Q: What is the ML-estimated band gap of Ag₃Ga₃GeS₈?
A: 1.75 eV.
Q: What is the ML-estimated band gap of RbPb2Br4.75I0.25?
A: 2.65 eV.
Q: What is the ML-estimated band gap of Ge₀.₂₃Sn₀.₇₇S?
A: 0.90 eV.
Q: What is the ML-estimated band gap of CsIn₀.₉W₁.₁O₆?
A: 4.23 eV.